Surrogate-model predictions for known or invented materials (not simulated directly).

crystal & functional & remark & predicted energy gap including band tails [eV] \\
\hline
amorphous Si65Pt28La7 oxynitride with 20% N & ML-r²SCAN & a learned potential made the glass & 2.4 \\
Ga0.42Al0.34Sc0.2Y0.04O1.369N0.087 glass & ML-r²SCAN & a learned potential made the glass & 3.3 \\
(Al2O3)0.329(SiO2)0.658(Sc2O3)0.013 glass & ML-HSE06 & a learned potential made the glass & 5.7 \\
Si0.91Ta0.09O1.753N0.195 glass & ML-HSE06 & a learned potential made the glass & 4.2 \\